According to ML-r²SCAN+rVV10, ZrY2Tl2Se6 (space group P-1) has an isotopically pure average lattice thermal conductivity at 300 K (r2SCAN, BTE) of 0.82 W/mK.
According to ML-r2SCAN, K3Sc(PO4)2 (space group P-3) (temperature: 300) has an isotopically pure average lattice thermal conductivity at 300 K (r2SCAN, BTE) of 1.34 W/mK.
At the ML-r2SCAN level, MgAg2P4O12 (space group I-4) (temperature: 300 K) shows a κ_lat without phonon-isotope scattering of 1.14 W/mK.
At the ML-r2SCAN level, AgRhTeS3 (space group Cmc21) (at 300 K) shows a κ_lat without phonon-isotope scattering of 1.86 W/mK.
At the ML-r²SCAN+rVV10 level, YSbS3 (space group P21/m) (at 300 K) shows a κ_lat without phonon-isotope scattering of 3.9 W/mK.
At the ML-r2SCAN level, ErLa3O6 (space group Ia-3) shows an isotopically pure average lattice thermal conductivity at 300 K (r2SCAN, BTE) of 5.9 W/mK.
At the ML-r2SCAN level, In2SrO4 (space group Pnna) shows an isotopically pure average lattice thermal conductivity at 300 K (r2SCAN, BTE) of 6.0 W/mK.
According to ML-r2SCAN, AgC3ON3 (space group Pbca) (temperature: 300 K) has a κ_lat without phonon-isotope scattering of 1.06 W/mK.
According to ML-r²SCAN+rVV10, Ca4RbSb3 (space group P4/mmm) (temperature: 300 K) has a κ_lat without phonon-isotope scattering of 1.54 W/mK.
At the ML-r2SCAN level, Ca3Sn2Te2Mo (space group P43212) (temperature: 300) shows an isotopically pure average lattice thermal conductivity at 300 K (r2SCAN, BTE) of 1.38 W/mK.
According to ML-r²SCAN+rVV10, SrCa2Pb4S7 (space group P1) (temperature: 300) has an isotopically pure average lattice thermal conductivity at 300 K (r2SCAN, BTE) of 1.31 W/mK.
According to ML-r2SCAN, Ba4SiO6 (space group I-42m) has an isotopically pure average lattice thermal conductivity at 300 K (r2SCAN, BTE) of 1.28 W/mK.
At the ML-r2SCAN level, SnCr2Ag2O6 (space group Cc) (temperature: 300 K) shows a κ_lat without phonon-isotope scattering of 13.2 W/mK.
According to ML-r2SCAN, Ge3Sb6Te8S4 (space group C2/m) (temperature: 300) has an isotopically pure average lattice thermal conductivity at 300 K (r2SCAN, BTE) of 0.93 W/mK.
According to ML-r²SCAN+U, MoNiO4 (space group P2/c) (temperature: 300 K) has a κ_lat without phonon-isotope scattering of 8.3 W/mK.
At the ML-r2SCAN level, Sc2GaN3 (space group Cmc2_1) shows an isotopically pure average lattice thermal conductivity at 300 K (r2SCAN, BTE) of 32.3 W/mK.
According to ML-r2SCAN, BaSnP2O8 (space group P-3) (temperature: 300 K) has a κ_lat without phonon-isotope scattering of 2.13 W/mK.
According to ML-r2SCAN, BaB4Se7 (space group Pmn21) (at 300 K) has a κ_lat without phonon-isotope scattering of 3.6 W/mK.
At the ML-r2SCAN level, PbGeB2O6 (space group R-3) (temperature: 300) shows an isotopically pure average lattice thermal conductivity at 300 K (r2SCAN, BTE) of 5.7 W/mK.
At the ML-r2SCAN level, Hf3Sr4O10 (space group I4/mmm) (temperature: 300 K) shows a κ_lat without phonon-isotope scattering of 2.37 W/mK.
At the ML-r²SCAN+rVV10 level, CdIn2GeP4 (space group I-42m) shows an isotopically pure average lattice thermal conductivity at 300 K (r2SCAN, BTE) of 22.3 W/mK.
According to ML-r2SCAN, ZrZn2O4 (space group C2/m) has an isotopically pure average lattice thermal conductivity at 300 K (r2SCAN, BTE) of 11.4 W/mK.
According to ML-r2SCAN, Ta7PdPbK7O24 (space group R3m) has an isotopically pure average lattice thermal conductivity at 300 K (r2SCAN, BTE) of 2.32 W/mK.
According to ML-r²SCAN+rVV10, Pt3CuAl3Rb2Se9 (space group Fmmm) (temperature: 300 K) has a κ_lat without phonon-isotope scattering of 1.01 W/mK.